formula	space group	case	method	solution energy relative to the elemental solute [eV]
hexagonal Ti	P6_3/mmc	dilute solid solution of copper	ML-DFT-r2SCAN	0.4
Pd	-	dilute solid solution of chromium	ML-DFT-r2SCAN	-0.7
cubic Mn	P4_132	dilute solid solution of rhodium	ML-DFT-r2SCAN	-1.0
Nb	-	dilute solid solution of lanthanum	ML-DFT-r2SCAN	2.0
Cu	Fm-3m	dilute Ta solute	ML-DFT-r2SCAN	1.4
hexagonal Zr	P6_3/mmc	dilute solid solution of cobalt	ML-DFT-r2SCAN	1.0
Rh	Fm-3m	dilute Ti solute	ML-DFT-r2SCAN	-2.7